# Values estimated by a neural network for real and hypothetical materials

Formula; Space group; Method; Incompressibility [GPa]
tetragonal Hg₆Ru₄Pt₅Rh₅W₄; P4/mmm, No. 123; ML-DFT-r2SCAN; 169
H26C21SN4; R-3m; ML-r²SCAN+rVV10; 11.6
monoclinic Th₂Mn₂Si₂C; C2/m, No. 12; ML-DFT-r2SCAN; 105
orthorhombic Y₂CoAs₄Ge₂; Pmm2, No. 25; ML-DFT-r2SCAN; 86
Li2Sn2O3; R-3m; ML-DFT-r2SCAN; 39.9
rhombohedral Y₃Cu₂Ti₇ intermetallic; R3̄m, No. 166; ML-DFT-r2SCAN; 85
monoclinic Zn₈Sn₄Ir₂RuRh₃; P2₁, No. 4; ML-DFT-r2SCAN; 148
cubic AlTe₄Ag; F4̄3m, No. 216; ML-DFT-r2SCAN; 35.7
Rh2ZnGa4; R-3m; ML-DFT-r2SCAN; 124
BiZn4Ti2TaO12; P1; ML-r²SCAN+U; 158
monoclinic Rb₂Ni₃(PO₄)₂(OH)₂; C2/m, No. 12; ML-r²SCAN+U; 70
hexagonal zirconium vanadium sulfide Zr₂VS₃; P6₃mc, No. 186; ML-DFT-r2SCAN; 122